Surrogate-model predictions for materials that may not exist

With ML-RPBE, we obtain for a (101)-oriented Ba9La2Ti5O19 surface (P21/m, No. 11) a RPBE ΔE_ads(*H) of -0.70 eV. With ML-DD-RSH-CAM, we obtain for a F_O center in BaZnTe2O7 (Ama2, No. 40) (remark: further charges may be stable) a (+1/0) donor level above the valence band of 3.56 eV. Calculations on BiGa3(BO3)4 (R32, No. 155) with ML-r2SCAN+U yield an αV/3 at room temperature of 5.6 ppm/°C. Calculations on the (001) surface of CoPt5Sb (P4/mmm) with ML-DFT-r2SCAN yield a surface formation energy of 1.22 J m⁻². With ML-r2SCAN with HSE06 band edges, we obtain for La on Zr's site in Zr2ZnO4(PO4)2 (Pbcn) (remark: further charges may be stable) a (0/−1) acceptor level above the valence band of 1.42 eV. With ML-HSE06+SOC, we obtain for the In0.5Al0.5As0.5625P0.4375/In0.3125Al0.375Ga0.3125As heterojunction, coherently strained to (001)-oriented InP (remark: this method failed a lab check) a CBO (In0.3125Al0.375Ga0.3125As relative to In0.5Al0.5As0.5625P0.4375) of -0.29 eV. Calculations on glassy Bi0.96B0.04O0.913N0.391 with ML-r2SCAN+rVV10 (remark: a learned potential made the glass) yield a formation energy of -0.96 eV atom⁻¹. Calculations on Tl2GaMgS4 (P2/m, No. 10) with ML-DFT-HSE06 yield an estimated VBM–CBM gap of 0.00 eV. With ML-r2SCAN and r2SCAN+rVV10, we obtain for La4Bi2S9 (Pnma, No. 62) a static k value of 28.5. Calculations on glassy 81.7SiO2-7.5Lu2O3-10.8SrO (mol%) with ML-r2SCAN+rVV10 (remark: a learned potential made the glass) yield a formation energy of -3.12 eV atom⁻¹. Calculations on BaCaNb8O22 (P21, No. 4) with ML-DFT-r2SCAN (remark: without LO-TO splitting) yield a highest Γ-point phonon frequency of 941 1/cm. Calculations on NbV3O10 (P4, No. 75) with ML-r2SCAN+U and HSE06 yield a static k value of 48.8. Calculations on the interface between NbC and InP (100) with ML-r2SCAN with HSE06 band edges (remark: this method failed a lab check) yield an n-type SBH of 0.20 eV. Calculations on trigonal GeO2 (01-11) grown on cubic ScPdSb (110) with ML-r2SCAN+rVV10 (remark: this method failed a lab check) yield a work of separation of 2.06 J m⁻². Calculations on a (0001)-oriented SrSi2O2 surface (P-3m1, No. 164) with ML-DFT-r2SCAN yield a work function φ of 2.85 eV. Calculations on a (100)-oriented ZnHgSn2P4 surface (I-42m, No. 121) with ML-r2SCAN+rVV10 yield a VBM depth below vacuum of 5.25 eV. Calculations on a (201)-oriented Th3IrGe2 surface (Pnma, No. 62) with ML-DFT-r2SCAN yield a work function φ of 3.35 eV. With ML-DFT-r2SCAN, we obtain for dilute-limit Mn incorporation in fcc platinum a heat of solution with respect to the pure elemental solute of -2.15 eV. Calculations on Ga2LaP3HCl (C2/m, No. 12) with ML-r2SCAN+rVV10 yield an estimated VBM–CBM gap of 1.20 eV. With ML-DFT-HSE06, we obtain for a (11-20)-oriented AlSiCN surface (P3m1, No. 156) (from the bulk band edges) a VBM depth below vacuum of 6.15 eV. With ML-r2SCAN+rVV10, we obtain for P63/mmc WSe2(0001) on F-43m SiC(110) (remark: this method failed a lab check) a work of separation of 0.37 J m⁻². With ML-DFT-r2SCAN, we obtain for crystalline PtC on amorphous ZrO2 with 4.5 O/nm² between them (remark: a learned potential made the glass) a rigid work of separation of 3.04 J m⁻². Calculations on glassy Ge43Ga20S27Te10 with an ML model of a learned potential yield a mass density ρm of 4.36 g/cm^3. Calculations on VPt on SiGe(110) with ML-r2SCAN with HSE06 band edges (remark: this method failed a lab check) yield an n-type SBH of 0.79 eV.